amorphous SiO2/HfO2 with an oxide layer of 50% Ba and 50% P was studied in ML-DFT-r2SCAN (remark: a learned potential made the glass; this method failed a lab check; the HfO2 is largely crystalline), where its threshold shift equals -0.85 V.

amorphous SiO2/HfO2 with an oxide layer of 50% Ce and 50% Hg was studied in ML-DFT-r2SCAN (remark: a learned potential made the glass; this method failed a lab check; the HfO2 is largely crystalline), where its threshold shift equals -0.60 V.

amorphous SiO2/HfO2 with an oxide layer of 75% Ba and 25% Th was studied in ML-DFT-r2SCAN (remark: a learned potential made the glass; this method failed a lab check; the HfO2 is largely crystalline), where its threshold shift equals -1.15 V.

the amorphous SiO2/HfO2 interface modified by an oxide layer of 50 at.% Ba and 50 at.% Zr on a cation basis was studied in ML-DFT-r2SCAN (remark: a learned potential made the glass; this method failed a lab check; the HfO2 is largely crystalline), where its threshold shift equals -0.86 V.

the amorphous SiO2/HfO2 interface modified by an oxide layer of 75 at.% Nd and 25 at.% W on a cation basis was studied in ML-DFT-r2SCAN (remark: a learned potential made the glass; this method failed a lab check; the HfO2 is largely crystalline), where its threshold shift equals -0.43 V.

Within ML-DFT-r2SCAN, amorphous SiO2/HfO2 with an oxide layer of 50% Na and 50% Sn (remark: a learned potential made the glass; this method failed a lab check; the HfO2 is largely crystalline) is found to have a threshold shift of -0.84 V.

Within ML-DFT-r2SCAN, the amorphous SiO2/HfO2 interface modified by an oxide layer of 75 at.% Sc and 25 at.% Li on a cation basis (remark: a learned potential made the glass; this method failed a lab check; the HfO2 is largely crystalline) is found to have a threshold shift of -0.41 V.

the amorphous SiO2/HfO2 interface modified by an oxide layer of 75 at.% Bi and 25 at.% Mo on a cation basis was studied in ML-DFT-r2SCAN (remark: a learned potential made the glass; this method failed a lab check; the HfO2 is largely crystalline), where its threshold shift equals -0.59 V.

Within ML-DFT-r2SCAN, amorphous SiO2/HfO2 with an oxide layer of 50% Dy and 50% Li (remark: a learned potential made the glass; this method failed a lab check; the HfO2 is largely crystalline) is found to have a threshold shift of -0.68 V.

the amorphous SiO2/HfO2 interface modified by an oxide layer of 75 at.% Al and 25 at.% Sr on a cation basis was studied in ML-DFT-r2SCAN (remark: a learned potential made the glass; this method failed a lab check; the HfO2 is largely crystalline), where its threshold shift equals -0.29 V.

the amorphous SiO2/HfO2 interface modified by an oxide layer of 50 at.% Ga and 50 at.% Ge on a cation basis was studied in ML-DFT-r2SCAN (remark: a learned potential made the glass; this method failed a lab check; the HfO2 is largely crystalline), where its threshold shift equals 0.07 V.

amorphous SiO2/HfO2 with an oxide layer of 75% V and 25% Pm was studied in ML-DFT-r2SCAN (remark: a learned potential made the glass; this method failed a lab check; the HfO2 is largely crystalline), where its threshold shift equals -0.28 V.

the amorphous SiO2/HfO2 interface modified by an oxide layer of 50 at.% La and 50 at.% W on a cation basis was studied in ML-DFT-r2SCAN (remark: a learned potential made the glass; this method failed a lab check; the HfO2 is largely crystalline), where its threshold shift equals -0.42 V.

Within ML-DFT-r2SCAN, amorphous SiO2/HfO2 with an oxide layer of 75% Sc and 25% Sr (remark: a learned potential made the glass; this method failed a lab check; the HfO2 is largely crystalline) is found to have a threshold shift of -0.45 V.

Within ML-DFT-r2SCAN, amorphous SiO2/HfO2 with an oxide layer of Gd (remark: a learned potential made the glass; this method failed a lab check; the HfO2 is largely crystalline) is found to have a threshold shift of -0.45 V.

the a-SiO2/cerium oxide/a-HfO2 heterostructure was studied in ML-DFT-r2SCAN (remark: a learned potential made the glass; this method failed a lab check; the HfO2 is largely crystalline), where its threshold shift equals -0.49 V.